Machine-learning estimates, not calculations

We ran ML-estimated HSE on Se on O's site next to interstitial N in bixbyite In2O3 (space group Ia-3) and found that its binding energy (positive if they attract) (Se_O(+4) + N_i(+2) → Se_O–N_i(+6)) is -1.46 eV.

We ran ML-HSE on Ga on Zr's site next to Ge on Zr's site in HfZrO4 (space group Pc) (an ordered alloy) and found that its binding energy (positive if they attract) (Fermi level at mid-gap) is 0.3 eV.

When Mg migration by the vacancy mechanism in ZrN (space group Fm-3m) (rock-salt, on Zr's site, paired with a vacancy of Zr) is calculated with ML-predicted r²SCAN, the migration barrier is 3.94 eV.

We ran ML-predicted HSE on oxygen-site carbon complexed with oxygen-site tellurium (C$_{O}$–Te$_{O}$) in o-hafnium(IV) oxide (space group Pca2$_1$, #29) (remark: shallow levels aren't counted) and found that its transition level above valence band (0/-2) is 3.78 eV.

We ran estimated HSE on gallium-site aluminum complexed with gallium-site rhenium (Al$_{Ga}$–Re$_{Ga}$) in wurtzite gallium mononitride and found that its binding energy (positive if they attract) (between neutral defects) is 0.02 eV.

When Ti on Al's site next to interstitial K in wurtzite AlN (space group P63mc) is calculated with ML-predicted HSE, the binding energy (positive if they attract) (between neutral defects) is 1.81 eV.

When migration of the boron interstitial in tetragonal zirconium(IV) oxide (space group P4$_2$/nmc, #137) (1- charge state) is calculated with ML-predicted HSE, the migration barrier is 1.59 eV.

We ran ML-r²SCAN on migration of the phosphorus interstitial in β-gallium sesquioxide (space group C2/m, #12) (1+ charge state) and found that its migration barrier is 0.97 eV.

When titanium-site boron complexed with a carbon interstitial (B$_{Ti}$–C$_{i}$) in anatase titanium(IV) oxide (space group I4$_1$/amd, #141) is calculated with ML-estimated HSE, the binding energy (positive if they attract) (Fermi level at the host's own trapped hole's level) is 1.61 eV.

When boron-site silver complexed with a lithium interstitial (Ag$_{B}$–Li$_{i}$) in cubic boron nitride is calculated with surrogate HSE (remark: shallow levels aren't counted), the transition level above valence band (+1/0) is 0.75 eV.

We ran ML-HSE on a fluorine interstitial complexed with an oxygen self-interstitial (F$_{i}$–O$_{i}$) in α-quartz silicon(IV) oxide (space group P3$_2$21, #154) (remark: shallow levels aren't counted) and found that its transition level above valence band (+1/0) is 0.61 eV.

When Sb on Mo's site next to W on Mo's site in 2H-MoS2 (space group P63/mmc) is calculated with surrogate HSE, the binding energy (positive if they attract) (Fermi level at the valence band's top) is -0.11 eV.

We ran surrogate HSE on carbon-site calcium complexed with carbon-site hydrogen (Ca$_{C}$–H$_{C}$) in 4H-carborundum (space group P6$_3$mc, #186) (remark: shallow levels aren't counted) and found that its transition level above valence band (0/-1) is 1.67 eV.

We ran ML-estimated HSE on K on Si's site next to Se on Si's site in diamond cubic Si (space group Fd-3m) and found that its binding energy (positive if they attract) (K_Si(-1) + Se_Si(0) → K_Si–Se_Si(-1)) is 2.51 eV.

When Sc on Ga's site next to interstitial K in zinc-blende GaAs (space group F-43m) is calculated with surrogate HSE, the binding energy (positive if they attract) (between neutral defects) is 0.13 eV.

When migration of the tin interstitial in orthorhombic disilicon dinitride oxide (space group Cmc2$_1$, #36) (neutral charge state) is calculated with ML-r²SCAN, the migration barrier is 0.89 eV.

We ran ML-predicted HSE on aluminum-site zinc complexed with an aluminum-site vacancy (Zn$_{Al}$–V$_{Al}$) in theta-aluminum(III) oxide (remark: shallow levels aren't counted) and found that its transition level above valence band (+2/+1) is 0.09 eV.

When magnesium-site lanthanum complexed with a copper interstitial (La$_{Mg}$–Cu$_{i}$) in cubic magnesium monoxide (space group Fm-3m, #225) is calculated with ML-HSE, the binding energy (positive if they attract) (between neutral defects) is 1.82 eV.

When As on Si's site next to Ga on Si's site in β-Si3N4 (space group P63/m) is calculated with ML-HSE, the binding energy (positive if they attract) (As_Si(-3) + Ga_Si(-1) → As_Si–Ga_Si(-4)) is -1.42 eV.

We ran ML-estimated r²SCAN on migration of the arsenic interstitial in rhombohedral lithium metatantalate (space group R3c, #161) (5+ charge state) and found that its migration barrier is 3.18 eV.

When tungsten-site hafnium complexed with tungsten-site indium (Hf$_{W}$–In$_{W}$) in tungstenite (tungsten(IV) sulfide) (space group P6$_3$/mmc, #194) is calculated with ML-HSE, the binding energy (positive if they attract) (Hf_W(-1) + In_W(-2) → Hf_W–In_W(-3)) is -0.74 eV.

We ran ML-predicted HSE on Cl on F's site next to S on F's site in CaF2 (space group Fm-3m) (remark: shallow levels aren't counted) and found that its transition level below conduction band (0/-1) is 4.67 eV.

When migration of the platinum interstitial in rhombohedral lanthanum aluminium oxide (space group R-3c, #167) (1+ charge state) is calculated with ML-estimated HSE, the migration barrier is 1.82 eV.

We ran ML-predicted HSE on germanium-site scandium complexed with a hydrogen interstitial (Sc$_{Ge}$–H$_{i}$) in tetragonal germanium(IV) oxide (remark: shallow levels aren't counted) and found that its transition level below conduction band (+1/0) is 3.51 eV.